Machine-learning estimates, not calculations

With surrogate r2SCAN+rVV10, we obtain for Fm3̄m Ca(100) on top of P2₁/c Ba₂TiO₄(001) (remark: this method failed a lab check: work of separation) an interfacial work of separation of 0.87 J m⁻².
Calculations on a Cu₃Au(111) coating on PbF₂(110) with surrogate r2SCAN+rVV10 (remark: this method failed a lab check: a work of adhesion's change between two substrates) yield an interfacial work of separation of 0.51 J m⁻².